Properties predicted by machine learning for real and hypothetical materials (not simulated directly)

[an ML model of a dielectric-dependent hybrid + spin-orbit coupling] BaSnO₃/LaY₀.₅Al₀.₅O₃ heterojunction, pseudomorphic on PbSnO₃(001) (remark: this method failed a lab check): conduction band offset of LaAl₀.₅Y₀.₅O₃ with respect to BaSnO₃ = 3.80 eV
[an ML model of a dielectric-dependent hybrid + spin-orbit coupling] Ca₀.₅Ba₀.₅TiO₃/K₀.₅Ag₀.₅Nb₀.₇₅Sb₀.₂₅O₃ heterojunction, pseudomorphic on SrTiO₃(001) (remark: this method failed a lab check): conduction band offset of K₀.₅Ag₀.₅Nb₀.₇₅Sb₀.₂₅O₃ with respect to Ba₀.₅Ca₀.₅TiO₃ = -0.53 eV
[an ML model of a dielectric-dependent hybrid + spin-orbit coupling] PbSnO₃/YInO₃ heterojunction, pseudomorphic on Ba₀.₅Pb₀.₅Hf₀.₂₅Sn₀.₇₅O₃(001) (remark: this method failed a lab check): conduction band offset of YInO₃ with respect to PbSnO₃ = 1.17 eV
[an ML model of a dielectric-dependent hybrid + spin-orbit coupling] SrTi₀.₅Hf₀.₅O₃/BaSnO₃ heterojunction, pseudomorphic on BaSnO₃(001) (remark: this method failed a lab check): conduction band offset of BaSnO₃ with respect to SrHf₀.₅Ti₀.₅O₃ = -1.85 eV
[an ML model of a dielectric-dependent hybrid + spin-orbit coupling] SrTi₀.₅Sn₀.₅O₃/BaZrO₃ heterojunction, pseudomorphic on Sr₀.₅Pb₀.₅HfO₃(001) (remark: this method failed a lab check): conduction band offset of BaZrO₃ with respect to SrSn₀.₅Ti₀.₅O₃ = 0.31 eV
[an ML model of a dielectric-dependent hybrid + spin-orbit coupling] β-Ga₂O₃/β-Ga₀.₇₅Al₁.₂₅O₃ heterojunction, pseudomorphic on β-Al₁.₂₅In₀.₂₅Ga₀.₅O₃(001) (remark: this method failed a lab check): conduction band offset of β-Al₁.₂₅Ga₀.₇₅O₃ with respect to β-Ga₂O₃ = 1.16 eV
[an ML model of a dielectric-dependent hybrid + spin-orbit coupling] Na₀.₅K₀.₅NbO₃/PbTiO₃ heterojunction, pseudomorphic on KNbO₃(001) (remark: this method failed a lab check): conduction band offset of PbTiO₃ with respect to K₀.₅Na₀.₅NbO₃ = 0.41 eV
[an ML model of a dielectric-dependent hybrid + spin-orbit coupling] β-Al₀.₂₅In₀.₂₅Ga₁.₅O₃/β-AlGa₀.₇₅In₀.₂₅O₃ heterojunction, pseudomorphic on β-Al₀.₅In₀.₂₅Ga₁.₂₅O₃(010) (remark: this method failed a lab check): conduction band offset of β-AlIn₀.₂₅Ga₀.₇₅O₃ with respect to β-Al₀.₂₅In₀.₂₅Ga₁.₅O₃ = 0.62 eV